Lu2Ir3Si (R-3m) by ML-r2SCAN meta-GGA -> estimated band gap 0.00 eV
ordered ZnTe0.75S0.25 (Pmc21) by ML-r2SCANh -> ε_s 9.6
Sr(111) on LiNbO3(11−20) (lithium niobate structure) by ML-r2SCAN+rVV10 (remark: this method failed a lab check) -> ideal work of separation (W_sep) 1.56 J/m^2
Ba0.5Sr0.5Zr0.75Hf0.25O3/KNbO3 on SrZr0.5Sn0.5O3(001) by an ML model of a dielectric-dependent hybrid + SOC (remark: this method failed a lab check) -> E_c(second layer) - E_c(first layer) -2.30 eV
C9H7NO4Zn (C2/c), oxygen vacancy (VO) by ML-HSE06 hybrid DFT (remark: further charges may be stable) -> (0/-1) level relative to the valence band maximum 4.41 eV
InxAl1−xAs (x = 0.4375)/InxAl1−xAs (x = 0.6875) heterojunction, (001) orientation, at the in-plane lattice constant of InP by ML-HSE06 + SOC (remark: this method failed a lab check) -> E_v(first layer) - E_v(second layer) -0.18 eV
Y2Pd3AgSn4 (P-4m2) by ML-r2SCAN meta-GGA -> estimated band gap 0.00 eV
Mg10Al5Br2Cl3O15 (I-4) by ML-r2SCAN meta-GGA -> ε_s 6.8
Gd2ZrO5 (P21/c) by ML-r2SCAN meta-GGA -> electron band mass 2.43 m_0
UNi2TeAuS3 (P4/nmm), (001) surface by ML-RPBE -> hydrogen adsorption energy calculated with the RPBE functional 0.42 eV
amorphous Hf30Al25C23Zr22 oxide by ML-r2SCAN+rVV10 (remark: a learned potential made the glass) -> energy of formation ΔE_f -3.27 eV/atom
BiSbTe3 (P2/m), selenium at the bismuth position (SeBi) by ML-HSE06 hybrid DFT (remark: further charges may be stable) -> (0/-1) level relative to the valence band maximum 0.27 eV
Mn3Ta2O8 (I41/a), (100) slab by ML-r2SCAN+U -> ionization potential (IP) 5.04 eV
Ca2Y3Ir4 (Pbcm) by ML-r2SCAN meta-GGA -> Drude plasma frequency 2.37 eV
Ni3Zn (Pm-3m) by ML-r2SCAN, quasi-harmonic to first order -> average linear CTE at 300 K (r2SCAN) 12.5 ppm/K
Tl5BrF4 (C2/m) by ML-r2SCAN+rVV10 -> estimated band gap 2.38 eV